Estimated by a model fitted to DFT

Im-3m Li(100) on R-3m Y2C(10-14) | ML-predicted r2SCAN+rVV10 | interface separation energy: 1.11 J/m^2
Nb₅N₆(0001) deposited on PdHg(110) | ML-predicted r2SCAN+rVV10 | interface separation energy: 2.42 J/m^2
Sc(0001) on C(0001) (graphite structure) | ML-predicted r2SCAN+rVV10 (remark: this method failed its lab check) | work of interfacial separation per unit area: 1.13 J/m^2
TbZn(100) deposited on MgCu₂(111) | ML-predicted r2SCAN+rVV10 | interface separation energy: 2.94 J/m^2
SnS₂(0001) deposited on SiO₂(101) (P4₁2₁2) | ML-predicted r2SCAN+rVV10 | interface separation energy: 0.9 J/m^2
Mn₂Au(001) deposited on Ag₂O(100) | ML-predicted r2SCAN+rVV10 (remark: this method failed a lab check: work of separation) | interface separation energy: 3.51 J/m^2
ThP(100) deposited on CuMnAs(001) | ML-predicted r2SCAN+rVV10 | interface separation energy: 2.24 J/m^2
CrB(010) deposited on SrTl(100) | ML-predicted r2SCAN+rVV10 | interface separation energy: 2.91 J/m^2